Approximate values from a learned model for known or invented materials:

crystal  space group  system  theory  remark  transition level above valence band (+1/0) [eV]
AgTmSe2  P212121  Zr_Tm  ML-HSE06  further charges may be stable; 4f levels left out  1.30
aragonite-type PrBO3  -  Si_B  ML-r2SCAN with HSE06 band edges  further charges may be stable; 4f levels left out  3.72
AlAgO2  R-3m  v_O  ML-r2SCAN with HSE06 band edges  further charges may be stable  1.61
MgCu2SiTe4  I-42m  Fe_Cu  ML-r2SCAN+rVV10 with HSE06 band edges  further charges may be stable  0.71